# Predictions of a model fitted to DFT for possibly hypothetical materials (not calculations)

ML-DFT-r2SCAN predicts that Co<sub>3</sub>HfC in Pm-3m (remark: without LO-TO splitting) has a highest-frequency Γ mode without LO–TO splitting of 568 cm^-1.